Neural-network predictions for possibly hypothetical materials (not calculations).

Compound & Space group & Case & Theory & Remark & Result \\
\hline
trigonal Sc16TlIn7N24 & P3 & - & ML-HSE06 with spin-orbit coupling where it matters, averaged at 300 K, over all directions & - & direction-averaged hole mass from HSE06 1.06 m_e \\
P21212 Pd7Se4(100) on Fm-3m Pt(111) & - & - & ML-r2SCAN+rVV10 & this method failed a lab check & interface separation energy 2.72 J/m2 \\
triclinic Zn21GeTe2Pt14S42 & P-1 & evaluated at temperature T = 300 K & ML-r2SCAN+rVV10 & - & κL (isotopically pure) 5.4 W m⁻¹ K⁻¹ \\
monoclinic CsHTeOF4(001) slab & P21 & from the bulk band edges & ML-DFT-r2SCAN & - & valence band maximum below the vacuum level 7.26 eV \\
amorphous Ti71Ba29 oxide & - & - & ML-r2SCAN+rVV10 & a learned potential made the glass & ρ 4.42 g/cm³ \\
tetragonal FeAsO4(310) slab & I41/amd & - & ML-r2SCAN+U & - & E_surf 0.65 J/m2 \\
interface between Ba0.9Al0.1Te1.05 and GaN & - & - & ML-r2SCAN with hybrid band edges & a learned potential made the glass; this method failed a lab check & conduction band offset (CBO, Ba0.9Al0.1Te1.05 relative to GaN) 1.09 eV \\
Al2O3 covered by MgIr & - & - & ML-DFT-r2SCAN & a learned potential made the glass; this method failed a lab check & Φm,eff 3.48 eV \\